compound & space group & functional & predicted onset–gap separation (E$_{onset}$ − E$_{gap}$) [eV] \\
\hline
Ba7Cu3H17 & P31c & ML-r²SCAN shifted to the HSE06 gap & 0.155 \\